Output of a DFT surrogate for real and hypothetical materials:

At the ML-r²SCAN+rVV10 with HSE06 band edges level, Fm-3m PbSe(100) on I-42d CuPN2(101) shows a valence offset (film less substrate) of 1.13 eV. At the ML-r²SCAN+rVV10 level, ML GaTe in contact with V (110) shows a unrelaxed work of separation of 1.40 J/m². According to ML-r2SCAN, the Pd(P) alloy at 550 K has a free energy of segregation to grain boundaries of -1.31 eV. At the ML-r2SCAN level, Mo4N3Nb [No. 12] shows an estimated band gap of 0.00 eV. According to ML-r2SCAN, a dilute In solute in Pt [Fm-3m] has a heat of solution from its element of -1.69 eV. At the ML-HSE06, on the structure from r²SCAN+U level, NbO4Ti [No. 109] shows an electronic permittivity in HSE06 of 5.66. According to ML-HSE06, amorphous Ge90Er10 oxynitride with 23% N (remark: a learned potential made the glass) has an estimated gap with tail states of 3.64 eV. At the ML-r²SCAN+rVV10 level, trigonal GeO2 (10-10) deposited on chalcopyrite CaGeN2 (001) (remark: this method failed a lab check) shows a work of separation of 3.41 J/m². According to ML-r²SCAN+rVV10, 2L-TlSe (remark: this method failed a lab check) has a work of separation of 0.350 J/m². At the ML-r2SCAN level, a Sm contact on AlP (110) shows an interface energy of -1.92 J/m². According to ML-r2SCAN, the (001) surface plane of Rh5Si4Sr2 [No. 69] has a surface energy of 1.43 J/m². According to ML-HSE06, a substitutional C impurity at the As site in As4CdGeIn2 [No. 121] (remark: further charges may be stable) has a transition level above valence band (0/-1) of 0.01 eV. At the ML-r²SCAN+rVV10 level, Bi3Br4NdO4 [No. 38] shows a shear modulus of 29.3 GPa. According to ML-r2SCAN, a dilute Se dopant in fcc Ge has a heat of solution from its element of 0.28 eV. According to ML-HSE06, on the structure from r²SCAN, BaBr3ClZn [No. 36] has an electronic permittivity in HSE06 of 3.18. At the ML-r2SCAN level, Ca4Cu2Zn3 [No. 12] shows an estimated band gap of 0.00 eV.